Rb2CeSe3 (C2/m) by ML-r2SCAN+rVV10 -> electron density of states mass 35 m_e
Ta2Nb3W2 (C2/m) by ML-DFT (r2SCAN) -> reflectance (450 nm) 53.6 %
BaZrTa2O8 (C2/m) by ML-r2SCAN shifted to the HSE06 gap -> refractive index at 589 nm 1.91
InWN2 (P-6m2) by ML-DFT (r2SCAN) -> mean sound speed 3.21 km/s
Ca3CuCd3Ge2 (P-62m) by ML-DFT (r2SCAN) -> unscreened plasma energy of free electrons 3.44 eV
LaMg8Pt4 (I4/mmm) by ML-DFT (r2SCAN) -> elastic constant (C11) 151 GPa
Ti3Cu (P4/mmm) by ML-DFT (r2SCAN) -> resistivity times mean free path along worst axis 21.8 ×10⁻¹⁶ Ω m²
Ba4Bi6O13 (Iba2), T/K = 300 by ML-DFT (r2SCAN) -> lattice thermal diffusivity 0.46 mm²/s